Surrogate-model predictions

m-HfO2, nitrogen–manganese defect pair (N_{i}–Mn_{i}) by surrogate DFT-HSE06 (remark: shallow levels aren't counted) → ε(3−/4−) − E_v 5.1 eV